formula & symmetry & theory & result \\
\hline
tetragonal BaRh2Au2 & P4/nmm, no. 129 & ML-r2SCAN & plasma frequency ω_p 3.18 eV \\
Zr2Sc3Cu4Sn2Pd7 & P-62m & ML-r2SCAN & plasma frequency ω_p 3.10 eV \\
tetragonal PdPtCu & I4mm, no. 107 & ML-r2SCAN & r2SCAN plasma frequency 6.46 eV \\
cubic NiPtBi & F-43m, no. 216 & ML-r2SCAN & plasma frequency ω_p 5.99 eV \\
monoclinic NbMo5 & C2/m, no. 12 & ML-r2SCAN & plasma frequency ω_p 7.38 eV \\
trigonal Hf3TaCr8 & P3m1, no. 156 & ML-r2SCAN & plasma frequency ω_p 2.64 eV \\
orthorhombic Ta3FeZn4 & Pmmm, no. 47 & ML-r2SCAN & plasma frequency ω_p 3.40 eV \\
tetragonal Ti5Mn18CuSn7Au21 & P4/mmm, no. 123 & ML-r2SCAN & plasma frequency ω_p 3.70 eV \\
hexagonal NbMoInB2 & P-6, no. 174 & ML-r2SCAN+rVV10 & plasma frequency ω_p 3.42 eV \\
rhombohedral calcium disilicide & R-3m, no. 166 & ML-r2SCAN & plasma frequency ω_p 2.32 eV \\
trigonal Fe6Sn6SbAs2 & P-3m1, no. 164 & ML-r2SCAN & plasma frequency ω_p 2.54 eV \\
orthorhombic ordered Sr0.5Ca0.5MgZn2Sc2Ag2 & Cmmm, no. 65 & ML-r2SCAN & plasma frequency ω_p 3.46 eV \\
tetragonal SrGaN & P42/mmc, no. 131 & ML-r2SCAN & plasma frequency ω_p 2.86 eV \\
Hf3Ta2Al15Si6Ge4 & I4/mmm & ML-r2SCAN & plasma frequency ω_p 3.27 eV \\
TaNi9Au2 & P4/mmm & ML-r2SCAN & plasma frequency ω_p 3.14 eV \\
hexagonal MgCo3Sn2 & P6/mmm, no. 191 & ML-r2SCAN & plasma frequency ω_p 2.45 eV \\